These notes report only estimates from a machine-learned model of what the named methods would give, not calculations or measurements. Some random noise has been added.

For the segregation energy (negative when the best interface site is more stable than a site inside the semiconductor) of Ga at a site normally held by Si where TiSi meets SiGe(001) (remark: an idealized interface), ML-estimated r2SCAN yields -0.8 eV.
When an extra Mn atom between lattice sites at the interface of Ge(001) with an overlayer of La (remark: an idealized interface) is treated with ML-estimated r2SCAN, the segregation energy (final minus initial energy as the dopant leaves the semiconductor interior for the best interface site) is -2.29 eV.
Evaluating the binding energy (energy released when two neutral defects form a neutral pair) for Cr on the Si sublattice paired with Fe at an interstitial site at nearest-neighbour distance in SiGe, ordered as zinc blende (the real alloy is random) with ML-estimated HSE06 gives 2.2 eV.
Applied to the first-neighbour pair formed by the Au_Si substitutional defect and the Cd_Si substitutional defect in SiGe, ordered as zinc blende (the real alloy is random), ML-estimated HSE06 gives the neutral complex binding energy as 0.38 eV.
The short answer is that the ML-estimated r2SCAN relaxed work of separation (impurity left on the energetically preferred surface) for an interface holding N at an areal density of 8.2 nm^-2 between Pb(111) and Ti-ended Ti5Si3(10-11) (Mn5Si3 structure) (remark: not checked against measurements) is 0.2 J/m2.
For a system consisting of an interface holding 1.0e15 atoms/cm² of S between Au(001) and B-ended aluminium diboride-type NbB2(0001) (remark: this method has passed no lab check, and failed one on pairs that react), the ML-estimated r2SCAN+rVV10 work of adhesion (energy per area to part the interface into relaxed surfaces, leaving the impurity where the energy is lower) is 1.1 J/m².
For one Au atom in an interstitial position with the Si_Se substitutional defect as its nearest neighbour in zinc-blende ZnSe, the ML-estimated HSE06 binding energy (energy released when two neutral defects form a neutral pair) is about 1.7 eV.
The ML-estimated r2SCAN value of the work of separation for an overlayer of Cu(111) on fluorite-type SrF2(110) with an amount of Zr equivalent to 0.61 ML at the buried interface (remark: not checked against measurements) is 1.00 J/m².
